Estimates, from a fitted model

# ML-estimated volume per atom V₀ [Å³]; ML-estimated ΔH_f [eV/atom]
Co2Pd: 12.40, -0.02
Li2Mn2.6Ni1.4O8: 9.69, -1.89
Ru2PrSr3O9: 13.70, -2.48
NiIn2O: 16.02, -0.78
Sc7S12: 20.9, -2.12
InEr6LiCs9F31: 18.91, -3.69
Ba2Cd0.8Zn0.2S3: 27.5, -1.90
FeCsC6N3O3: 19.30, -0.41